Machine-learning estimates, not calculations

With ML-predicted hybrid DFT (HSE06), we obtain for interstitial K next to interstitial Mn in monoclinic HfO2 in P21/c (remark: shallow levels aren't counted) an E(4+/3+) - E_VBM of 1.82 eV. With ML-estimated hybrid DFT (HSE06), we obtain for the chlorine interstitial complexed with titanium incorporated on the silicon sublattice (Cl_i–Ti_Si) in 4H-silicon carbide a pair binding energy for neutral defects (isolated defects minus complex) of 1.71 eV.